Surrogate-model predictions

LaTe(100) on a KI(100) substrate by ML-predicted r²SCAN+rVV10 (remark: this method failed a lab check: work of separation) → work of separation W_sep 0.25 J m⁻²
HfSiS(001) on a W₂B(211) substrate by ML-predicted r²SCAN+rVV10 → work of separation W_sep 1.78 J m⁻²
MoB₂(101̄1) on a BiF₃(100) substrate by ML-predicted r²SCAN+rVV10 (remark: this method failed a lab check: work of separation) → work of separation W_sep 1.76 J m⁻²
I4/mmm MoSi2(001) on P-3m1 SrMg2N2(0001) by ML-predicted r²SCAN+rVV10 (remark: this method failed a lab check: work of separation) → work of separation W_sep 1.99 J m⁻²
ZrRu(110) on a TiSb₂(110) substrate by ML-predicted r²SCAN+rVV10 → work of separation W_sep 2.83 J m⁻²
P63/mmc AlTi4N3(0001) on Pm-3m SrTiO3(100) by ML-predicted r²SCAN+rVV10 (remark: this method failed a lab check: work of separation) → work of separation W_sep 3.09 J m⁻²
K₂Se(110) on a HoNiSb(110) substrate by ML-predicted r²SCAN+rVV10 → work of separation W_sep 0.88 J m⁻²
Ni₃S₂(101̄1) on a Ba₂CaWO₆(001) substrate by ML-predicted r²SCAN+rVV10 (remark: this method failed a lab check: work of separation) → work of separation W_sep 1.42 J m⁻²